Machine-learning estimates, not calculations

crystal	method	work of interfacial separation [J/m²]
Ba₅Nb₄O₁₅ (0001) covered by cubic SrZrO₃ (100)	ML-predicted r²SCAN+rVV10	0.9
Pm-3m PrB6(111) on P63/mmc Cr2AlC(0001)	ML-predicted r²SCAN+rVV10	4.2
Cd (101̄0) covered by Ta₂Si (101)	ML-predicted r²SCAN+rVV10	2.3
P4/nmm PrOBr(001) on I41/a CaMoO4(001)	ML-predicted r²SCAN+rVV10	0.3